Task: estimate the ML-r²SCAN+rVV10 with HSE06 band edges result for P6/mmm TaB2(10-11) on R-3m RbErS2(0001) (remark: this method failed a lab check; 4f levels left out).
Answer: Schottky barrier Φ_n 2.93 eV

Task: estimate the ML-r²SCAN+rVV10 with HSE06 band edges result for a hexagonal Cd (10-10)/orthorhombic CaSO4 (010) Schottky contact (remark: this method failed a lab check).
Answer: Schottky barrier Φ_n 3.49 eV

Q: What does ML-r²SCAN+rVV10 with HSE06 band edges give for an orthorhombic PdSi (111)/orthorhombic MoO3 (100) Schottky contact (remark: this method failed a lab check)?
A: The Schottky barrier Φ_n is 0.26 eV.

Task: estimate the ML-r²SCAN+rVV10 with HSE06 band edges result for a hexagonal Ru (0001)/monoclinic Ca3WO6 (001) Schottky contact (remark: this method failed a lab check).
Answer: Schottky barrier Φ_n 1.11 eV

Q: What does ML-r²SCAN+rVV10 with HSE06 band edges give for a TiSi2 (111) [Fddd]/orthorhombic Rb2Se3 (110) Schottky contact (remark: this method failed a lab check)?
A: The Schottky barrier Φ_n is 0.81 eV.

Task: estimate the ML-r²SCAN+rVV10 with HSE06 band edges result for a cubic ZrRu (110)/tetragonal GeO2 (100) Schottky contact (remark: this method failed a lab check).
Answer: Schottky barrier Φ_n -0.12 eV

Task: estimate the ML-r²SCAN+rVV10 with HSE06 band edges result for a hexagonal Tl (10-11)/tetragonal MnF2 (100) Schottky contact (remark: this method failed a lab check).
Answer: Schottky barrier Φ_n 1.61 eV

Q: What does ML-r²SCAN+rVV10 with HSE06 band edges give for Fm-3m Co(100) on Fm-3m BaF2(111) (remark: this method failed a lab check)?
A: The Schottky barrier Φ_n is 2.75 eV.

Task: estimate the ML-r²SCAN+rVV10 with HSE06 band edges result for a hexagonal PtSb (10-11)/cubic SrO (100) Schottky contact, coincidence cell 2 (remark: this method failed a lab check).
Answer: Schottky barrier Φ_n 2.44 eV

Q: What does ML-r²SCAN+rVV10 with HSE06 band edges give for a cubic ScAl3 (111)/hexagonal AlN (10-10) Schottky contact (remark: this method failed a lab check)?
A: The Schottky barrier Φ_n is 2.54 eV.

Q: What does ML-r²SCAN+rVV10 with HSE06 band edges give for P213 PtAl(110) on I-42m Cu2ZnGeS4(103), fit 3 (remark: this method failed a lab check)?
A: The Schottky barrier Φ_n is 0.87 eV.

Q: What does ML-r²SCAN+rVV10 with HSE06 band edges give for Fd-3m PrMg2(111) on R-3m GaGeTe(0001) (remark: this method failed a lab check; 4f levels left out)?
A: The Schottky barrier Φ_n is 0.52 eV.